Output of a DFT surrogate for possibly hypothetical materials (not first-principles results):

A neutral missing O atom (v_O) in BaGeO₆Te (P312, trigonal) (under oxygen-rich conditions) was studied in ML-DFT (r2SCAN), where its defect formation energy equals 3.02 eV.
Within an ML model of a learned potential, Si₁₉.₃Ta₁₅.₈O₃₉N₂₆ glass is found to have a ρ of 5.14 g/cm^3.
Within ML-r2SCAN+rVV10, BaIn₂La₄S₁₀ (Pm, monoclinic) is found to have a bulk modulus B of 63 GPa.
EuGa2Si2O8 (P-3) was studied in ML-DFT (r2SCAN), where its predicted bandgap energy equals 0.22 eV.